According to ML-r²SCAN, BaLaIn2Sn2 [P-3m1] has a plasma frequency of 3.11 eV.
According to ML-r²SCAN, cubic La3Co4Sn13 [Pm-3n] has a plasma frequency of 1.93 eV.
According to ML-r²SCAN, tetragonal Cu4ZnAl3 [P4/mmm] has a plasma frequency of 7.11 eV.
According to ML-r²SCAN, tetragonal Mg3Au7Ge4 [I4/m] has a plasma frequency of 4.50 eV.
At the ML-r²SCAN level, tetragonal Hf2PdCu3Al2 [P-4m2] shows a plasma frequency of 4.04 eV.
According to ML-r²SCAN, orthorhombic ZrPd5Al2 [Pbam] has a plasma frequency of 3.23 eV.
According to ML-r²SCAN, Ca3YRh8 [R3m] has a plasma frequency of 4.37 eV.
At the ML-r²SCAN level, orthorhombic Mn3Ru4Al [Pmmm] shows a plasma frequency of 4.03 eV.